Learned estimates of DFT results for materials that may not exist

niobium tetraiodide (NbI<sub>4</sub>) (Cmc2<sub>1</sub>) | ML-r²SCAN+D4 | compression modulus 13.5 GPa
Al<sub>8</sub>Au<sub>4</sub>LaSi (P4mm) | ML-r²SCAN | plasma frequency 4.40 eV
Hf<sub>3</sub>Sr<sub>2</sub>O<sub>8</sub> (P4<sub>3</sub>32) | ML-r²SCAN0 | total (electronic + ionic) dielectric constant 11.0
LiBF4 (P3121) | ML-HSE | estimated band-gap energy 10.45 eV
Sr<sub>3</sub>BN<sub>3</sub> (P4/mmm), neutral N-site vacancy (V<sub>N</sub>), nitrogen-rich environment | ML-r²SCAN | defect formation enthalpy ΔH<sub>f</sub> 2.51 eV
a-As-S-Sb-Se (28 at.% S, 23 at.% Sb and 21 at.% Se, balance As) | ML-r²SCAN+rVV10 (remark: a learned potential made the glass) | elastic modulus 18.6 GPa
VRhGe (Pnma) | ML-r²SCAN | estimated band-gap energy 0.00 eV
Cs<sub>16</sub>Ag<sub>7</sub>B<sub>8</sub>InCl<sub>48</sub> (Fm-3m), (110) surface | ML-r²SCAN | surface energy γ 0.15 J m-2
SnC<sub>2</sub>F<sub>6</sub> (C2/c) | ML-r²SCAN+rVV10 (remark: without LO-TO splitting) | top zone-centre optical mode 1344 cm^-1
trigonal Lu₃As₂Se (P-3m1), Lu–As antisite pair, charge: 0 | ML-r²SCAN+rVV10 | energy cost of swapping two nearby atoms 7.68 eV
Sc<sub>3</sub>SiS<sub>2</sub> (P-3m1) | ML-vdW-DF3-opt2 | estimated band-gap energy 0.00 eV
Tc<sub>3</sub>PtOs<sub>3</sub>ZrBa (Pmmn), (120) surface | ML-r²SCAN | work function φ 3.58 eV
amorphous Sb31As15Si20Te34 | ML-r²SCAN+D3 (remark: a learned potential made the glass) | formation energy per atom 0.06 eV atom⁻¹
AlZnON (Pmc2<sub>1</sub>), Li-on-Zn substitution (Li<sub>Zn</sub>) | ML-r²SCAN with HSE06 band edges (remark: further charges may be stable) | (-/0) acceptor level above the valence band 1.33 eV
Sb<sub>23</sub>Te<sub>8</sub>S<sub>24</sub> (C2/m), (40-1) surface | ML-r²SCAN | r2SCAN-calculated hydrogen adsorption energy ΔE_H -0.01 eV
Mg<sub>5</sub>Ca (Cm) | ML-r²SCAN | estimated band-gap energy 0.00 eV
SrRu2Al9 (Cccm), (131) surface | ML-r²SCAN | surface energy γ 1.34 J m-2
Zn<sub>2</sub>Pd<sub>2</sub>Ti<sub>3</sub> (R-3m) | ML-r²SCAN | shear modulus 41.1 GPa
P-3m1 CaMg2Sb2(0001) on Pm-3m NbO(100) | ML-r²SCAN+rVV10 (remark: this method failed a lab check) | work of separation 1.92 J m-2
film of Fm-3m Xe(100) on Cmcm Ca<sub>3</sub>VN<sub>3</sub>(100) | ML-r²SCAN+rVV10 with HSE06 band edges | ΔE<sub>v</sub> (Xe relative to Ca<sub>3</sub>VN<sub>3</sub>) -5.41 eV
Ni<sub>2</sub>BaO<sub>3</sub> (P-3m1) | ML-r²SCAN, quasi-harmonic to first order | direction-averaged linear expansion coefficient α<sub>L</sub>(300 K) computed with the r2SCAN functional 11.9 ×10⁻⁶ K⁻¹
CuGaMnUGd<sub>2</sub> (R3m), (12-32) surface | ML-r²SCAN | work function φ 3.21 eV
C (P63/mmc), dilute Ge solute | ML-r²SCAN+rVV10 | impurity solution energy relative to its pure element 6.00 eV
CdLa<sub>3</sub>LiO<sub>6</sub> (R-3c) | ML-r²SCAN | formation energy from the elements -2.96 eV atom⁻¹